# Output of a DFT surrogate for possibly hypothetical materials (not calculations)

ML-r2SCAN run on a-SiO2/(B,Dy)Ox/a-HfO2 (B:Dy = 75:25 in the interlayer) (remark: a learned potential made the glass; this method failed a lab check; the HfO2 is largely crystalline) finished: gate threshold voltage shift = -0.230 V
ML-r2SCAN run on a-SiO2/(Ce,Pa)Ox/a-HfO2 (Ce:Pa = 75:25 in the interlayer) (remark: a learned potential made the glass; this method failed a lab check; the HfO2 is largely crystalline) finished: gate threshold voltage shift = -0.453 V